Estimated by a model fitted to DFT

compound, case, theory, remark, transition level above valence band (+2/0) [eV]
monoclinic HfO2, P-on-Hf substitution adjacent to F on the O sublattice, ML-estimated HSE06, shallow levels aren't counted, 3.87